Ca5ThN6 (space group C2/m) by ML-r²SCAN -> electrical resistivity at 300 K 99 uOhm cm
Re3Al(110) slab (space group Pm-3n) by ML-PBEsol -> workfunction 4.73 eV
a-ZrO2/Sr3Hf interface by ML-r²SCAN (remark: a learned potential made the glass; this method failed a lab check) -> EWF 3.55 eV
Au5Sn on 6H-SiC(000-1) by ML-r2SCAN with HSE06 band edges (remark: this method failed a lab check) -> electron barrier height 0.98 eV
Os(0001)/SrF2(111) stack by ML-r2SCAN+rVV10 (remark: this method failed a lab check) -> work of separation 0.55 J m-2
CaGaF5 (space group C2/c), F monovacancy (V_F) by ML-HSE06 (remark: further charges may be stable) -> acceptor level (1−/0) above E_v 6.57 eV
Co in Pd at 900 K by ML-r²SCAN -> grain-boundary segregation free energy ΔG_seg -0.17 eV
lithium borocarbide(100) slab (space group Cmce) by ML-r²SCAN -> ionization potential (IP) 1.98 eV